Surrogate-model predictions:

ML-r2SCAN predicts that ScPd2Ga in contact with β-Ga2O3(001) has an interfacial energy γ of -0.67 J/m².
ML-HSE06 predicts that amorphous Sb88Mg12 oxide (remark: a learned potential made the glass) has a predicted E_gap (incl. tail states) of 3.46 eV.
ML-r2SCAN gives triclinic Re2LiPH2O9 (P-1, #2) a heat of formation of -1.84 eV atom⁻¹.
ML-r2SCAN+rVV10 gives trigonal Sr8HgGeBi5Te2 (P3m1, #156) a B0 of 34.4 GPa.
ML-r2SCAN0 predicts that CsBa4(AsO4)3 (P63) (remark: without LO-TO splitting) has a highest phonon wavenumber at q = 0 (without LO–TO splitting) of 893 cm-1.
ML-HSE06 with spin-orbit coupling predicts that Sb3AsP12O33 (P-1) has a predicted bandgap of 5.43 eV.
ML-r2SCAN gives CoAl in contact with InP(001) an interfacial energy γ of 1.17 J/m².
ML-r2SCAN predicts that tetragonal ZrLi2GeO (P4/mmm, #123) has a predicted bandgap of 0.00 eV.